Estimated by a model fitted to DFT

crystal  method  work of interfacial separation [J/m^2]
face-centered cubic Ac(100) grown on orthorhombic Nb5B6(010)  estimated r2SCAN+rVV10  2.43
cubic LaSb(100) grown on face-centered cubic Pt(111)  estimated r2SCAN+rVV10  2.85